Machine-learning estimates, not calculations

film of Al(111) on SiC(110) (zinc blende type) | estimated r2SCAN+rVV10 (remark: this method failed its lab check) | reversible work per unit area to separate the interface into two free surfaces: 2.59 J/m2
tetragonal Y2BiO2(101) on orthorhombic ZrTe5(010) | estimated r2SCAN+rVV10 | work per unit area to separate the interface into two free surfaces: 0.65 J/m2
orthorhombic ZrSi2(010) on cubic YH2(111) | estimated r2SCAN+rVV10 | work per unit area to separate the interface into two free surfaces: 2.42 J/m2
film of Rh(111) on molybdenum disilicide-type MoSi2(110) | estimated r2SCAN+rVV10 (remark: this method has passed no lab check, and failed one on pairs that react) | reversible work per unit area to separate the interface into two free surfaces: 4.76 J/m2
orthorhombic YCuS2(001) on monoclinic ZrMo2O8(20-1) | estimated r2SCAN+rVV10 | work per unit area to separate the interface into two free surfaces: 0.39 J/m2
hexagonal AlTi4N3(0001) on tetragonal CuAu(110) | estimated r2SCAN+rVV10 | work per unit area to separate the interface into two free surfaces: 4.42 J/m2
cubic Rh(100) on hexagonal NbB2(10-11) | estimated r2SCAN+rVV10 | work per unit area to separate the interface into two free surfaces: 4.49 J/m2
Pbcn W2C(010) on Pcca BiGaO3(100) | estimated r2SCAN+rVV10 (remark: this method failed a lab check: work of separation) | work per unit area to separate the interface into two free surfaces: 2.89 J/m2
rhombohedral As(0001) on hexagonal Ru(10-10) | estimated r2SCAN+rVV10 | work per unit area to separate the interface into two free surfaces: 2.65 J/m2
cubic Cu(111) on tetragonal NbIr(101) | estimated r2SCAN+rVV10 | work per unit area to separate the interface into two free surfaces: 3.66 J/m2
orthorhombic RuGa2(010) on hexagonal AlN(11-20) | estimated r2SCAN+rVV10 | work per unit area to separate the interface into two free surfaces: 1.81 J/m2
orthorhombic NiB(010) on hexagonal Pr(0001) | estimated r2SCAN+rVV10 | work per unit area to separate the interface into two free surfaces: 2.84 J/m2
Pm-3m K3AuO(100) on C2/c YNbO4(010) | estimated r2SCAN+rVV10 | work per unit area to separate the interface into two free surfaces: 0.47 J/m2
cubic Co2FeAl(111) on tetragonal BaTiO3(100) | estimated r2SCAN+rVV10 (remark: this method failed a lab check: work of separation) | work per unit area to separate the interface into two free surfaces: 1.98 J/m2
cubic NbRh3(100) on cubic SnF3(100) | estimated r2SCAN+rVV10 (remark: this method failed a lab check: work of separation) | work per unit area to separate the interface into two free surfaces: 1.29 J/m2
P6/mmm TiB2(10-12) on P63/mmc Hf2S(10-12) | estimated r2SCAN+rVV10 | work per unit area to separate the interface into two free surfaces: 3.88 J/m2